Learned estimates of DFT results for materials that may not exist (not calculations):

Task: estimate the ML-r²SCAN result for Sc2CoSn3 in R-3m.
Answer: volume-normalized absorption cross section of a small nanosphere in water (400–700 nm) 13 μm²/μm³

Q: What does ML-r²SCAN give for hexagonal Hf₆IrCl₂ in P6̄2m, #189?
A: The volume-normalized absorption cross section of a small nanosphere in water (400–700 nm) is 15 μm²/μm³.

Task: estimate the ML-r2SCAN+rVV10 result for ScTi$_4$P$_5$ in P-3m1.
Answer: volume-normalized absorption cross section of a small nanosphere in water (400–700 nm) 15 μm²/μm³

Task: estimate the ML-r²SCAN result for Sr$_3$Zn$_2$Rh$_2$ in C2/m.
Answer: volume-normalized absorption cross section of a small nanosphere in water (400–700 nm) 23 μm²/μm³

Task: estimate the ML-r²SCAN result for ScMg$_{14}$Ag in P4/mmm.
Answer: volume-normalized absorption cross section of a small nanosphere in water (400–700 nm) 9.0 μm²/μm³

Task: estimate the ML-r²SCAN result for Ti2Ta2Ni in I4/mmm.
Answer: volume-normalized absorption cross section of a small nanosphere in water (400–700 nm) 15 μm²/μm³

Q: What does ML-r²SCAN give for Zr$_3$VW$_4$ in P-31m?
A: The volume-normalized absorption cross section of a small nanosphere in water (400–700 nm) is 11 μm²/μm³.

Q: What does ML-r²SCAN give for NbZnGa in Imma?
A: The volume-normalized absorption cross section of a small nanosphere in water (400–700 nm) is 11 μm²/μm³.

Task: estimate the ML-r²SCAN result for CrNbGeC in P6$_3$mc.
Answer: volume-normalized absorption cross section of a small nanosphere in water (400–700 nm) 13 μm²/μm³

Task: estimate the ML-r2SCAN+rVV10 result for AgAsSe$_3$ in Cmc2$_1$.
Answer: volume-normalized absorption cross section of a small nanosphere in water (400–700 nm) 11 μm²/μm³

Q: What does ML-r²SCAN give for Ra2Zn3In in Cmcm?
A: The volume-normalized absorption cross section of a small nanosphere in water (400–700 nm) is 21 μm²/μm³.

Q: What does ML-r²SCAN give for La$_2$Au$_4$AlSn$_3$ in I4mm?
A: The volume-normalized absorption cross section of a small nanosphere in water (400–700 nm) is 16 μm²/μm³.

Task: estimate the ML-r²SCAN result for BaFeCoP$_2$ in I-4m2.
Answer: volume-normalized absorption cross section of a small nanosphere in water (400–700 nm) 20 μm²/μm³

Q: What does ML-r²SCAN give for VNi$_3$MoW$_5$ in Cc?
A: The volume-normalized absorption cross section of a small nanosphere in water (400–700 nm) is 10 μm²/μm³.

Task: estimate the ML-r²SCAN result for ZrB$_8$ in P-1.
Answer: volume-normalized absorption cross section of a small nanosphere in water (400–700 nm) 15 μm²/μm³

Q: What does ML-r²SCAN give for Sr$_2$Mo$_4$GeSb$_3$ in P-4m2?
A: The volume-normalized absorption cross section of a small nanosphere in water (400–700 nm) is 12 μm²/μm³.

Q: What does ML-r²SCAN give for LaMg$_5$Ag$_2$ in Immm?
A: The volume-normalized absorption cross section of a small nanosphere in water (400–700 nm) is 21 μm²/μm³.

Q: What does ML-r²SCAN give for Ba$_2$SrY$_4$Pd$_3$Pt$_{10}$ in Pmm2?
A: The volume-normalized absorption cross section of a small nanosphere in water (400–700 nm) is 15 μm²/μm³.

Q: What does ML-r²SCAN give for Nb2Fe2Cu3Ge2Au5 in P2/m?
A: The volume-normalized absorption cross section of a small nanosphere in water (400–700 nm) is 14 μm²/μm³.

Task: estimate the ML-r²SCAN result for LaIr$_5$Si$_3$ in Cmcm.
Answer: volume-normalized absorption cross section of a small nanosphere in water (400–700 nm) 12 μm²/μm³

Task: estimate the ML-r²SCAN result for ScNi2Ga2 in Cm.
Answer: volume-normalized absorption cross section of a small nanosphere in water (400–700 nm) 16 μm²/μm³

Task: estimate the ML-r²SCAN result for La$_8$Au$_2$Si in C2/m.
Answer: volume-normalized absorption cross section of a small nanosphere in water (400–700 nm) 19 μm²/μm³

Q: What does ML-r²SCAN give for Rh$_3$PtSn$_2$ in Pmc2$_1$?
A: The volume-normalized absorption cross section of a small nanosphere in water (400–700 nm) is 16 μm²/μm³.

Task: estimate the ML-r²SCAN result for Ni$_2$PdCu in Cmmm.
Answer: volume-normalized absorption cross section of a small nanosphere in water (400–700 nm) 18 μm²/μm³